Approximate values from a learned model for real and hypothetical materials:

With ML-r2SCAN+rVV10, we obtain for a film of TaAs(103) [I41md] on Mg(0001) [P63/mmc] (remark: this method failed a lab check) an interface separation energy of 1.6 J/m^2.
Calculations on a film of ScPt(110) [Pm-3m] on KN3(100) [I4/mcm] with ML-r2SCAN+rVV10 (remark: this method failed a lab check) yield an interface separation energy of 0.7 J/m^2.
Calculations on a film of Na(110) [Im-3m] on Hf2N2S(01-11) [P-3m1] with ML-r2SCAN+rVV10 (remark: this method failed a lab check) yield an interface separation energy of 0.7 J/m^2.
With ML-r2SCAN+rVV10, we obtain for a film of Th(110) [Fm-3m] on Cu3Al(001) [Pmmn] (remark: this method failed a lab check) an interface separation energy of 2.8 J/m^2.
Calculations on a film of PrNbO4(010) [C2/c] on Ba4As2O(001) [I4/mmm] with ML-r2SCAN+rVV10 (remark: this method failed a lab check) yield an interface separation energy of 0.7 J/m^2.
With ML-r2SCAN+rVV10, we obtain for a film of MgI2(0001) [P-3m1] on Ag2BaS2(10-11) [P-3m1] (remark: this method failed a lab check) an interface separation energy of 0.3 J/m^2.
Calculations on a film of LuNiSb(110) [F-43m] on NiGe(101) [Pnma] with ML-r2SCAN+rVV10 (remark: this method failed a lab check) yield an interface separation energy of 2.5 J/m^2.
Calculations on a film of InSe(0001) [P-6m2] on PrH2(111) [Fm-3m], lattice match 3 with ML-r2SCAN+rVV10 (remark: this method failed a lab check) yield an interface separation energy of 0.9 J/m^2.
Calculations on a film of HfW2(100) [Fd-3m] on Si(110) [Fd-3m] with ML-r2SCAN+rVV10 (remark: this method failed a lab check) yield an interface separation energy of 4.5 J/m^2.
Calculations on a film of CaPtF6(01-12) [R-3] on MoO3(100) [Pnma] with ML-r2SCAN+rVV10 (remark: this method failed a lab check) yield an interface separation energy of 0.2 J/m^2.
With ML-r2SCAN+rVV10, we obtain for a film of LiF(100) [Fm-3m] on LiAlSi(110) [F-43m] (remark: this method failed a lab check) an interface separation energy of 0.3 J/m^2.
Calculations on a film of AgInO2(01-12) [R-3m] on YF3(010) [Pnma] with ML-r2SCAN+rVV10 (remark: this method failed a lab check) yield an interface separation energy of 0.7 J/m^2.